All values below are estimates from a machine-learned model of what the named method would give, not calculations or measurements. Some random noise has been added.

For the Re_Be-Wᵢ associate in wurtzite beryllium monoxide (P6₃mc), the surrogate HSE06 hybrid DFT E_b (> 0 is attractive) for neutral pair from neutral constituents is 1.99 eV.
The surrogate HSE06 hybrid DFT result for the binding energy (positive if they attract) (between neutral defects) of Ru on B's site next to interstitial H in BN (F-43m) is 0.64 eV.
This section concerns an overlayer of palladium(001) on baddeleyite-structured hafnium oxide (-111) with an amount of S equivalent to 0.89 ML at the buried interface (remark: this method failed a lab check: a work of adhesion's change between two substrates), whose separation energy per unit area (after relaxation, impurity kept on the side that minimizes the energy) in surrogate r2SCAN+rVV10 is 0.73 J m⁻².
For the binding energy (positive if they attract) (between neutral defects) of bismuth substituting for nitrogen complexed with boron substituting for gallium (Bi_N–B_Ga) in GaN, surrogate HSE06 hybrid DFT yields 1.8 eV.
For a single Cu interstitial placed at the copper-on-silicon(100) interface (remark: an idealized interface), the segregation energy (dopant energy at the best interface site minus that inside the semiconductor) expected from surrogate r2SCAN meta-GGA is about -1.5 eV.
At the surrogate r2SCAN+rVV10 level, the relaxed separation work for a film of rhenium(0001) on baddeleyite-structured zirconia(-111) with 4.5 atoms/nm² of C at the interface (remark: this method failed a lab check: a work of adhesion's change between two substrates) is 1.1 J m⁻².
As for the defect in diamond-cubic Ge (Fd-3m) made by adding one Hf atom in an interstitial position to the vacancy-dopant cluster Si3V, the neutral-interstitial binding energy with surrogate HSE06 hybrid DFT comes out at 3.7 eV.
Surrogate r2SCAN meta-GGA | the tin(100)/cobalt disilicide (111) junction incorporating 1 ML of H (remark: not checked against measurements) | impurity-modified work of separation | 0.19 J m⁻²
The pairing energy (neutral defects, isolated defects minus complex) that surrogate HSE06 hybrid DFT assigns to a substitutional Sb impurity next to the Mn interstitial in diamond cubic Si (Fd-3m) is about 0.07 eV.
The surrogate HSE06 hybrid DFT functional places the E_b (> 0 is attractive) for neutral defects for Ag on Ca's site next to interstitial S in CaF2 (Fm-3m) at 2.7 eV.
Checked the surrogate HSE06 hybrid DFT E_bind (neutral defects, energy released on pairing) for the complex formed by the N interstitial and the C interstitial in cubic zinc sulfide and got 3.98 eV.
